Values estimated by a neural network for materials that may not exist (not calculations)

ML-HSE06 with spin–orbit coupling run on interface of In0.1875Al0.0625Ga0.75As with GaP0.1875As0.8125, coherently strained to (001)-oriented InP (remark: this method failed a lab check) finished: conduction band lineup (GaAs0.8125P0.1875 measured from In0.1875Al0.0625Ga0.75As) = 0.17 eV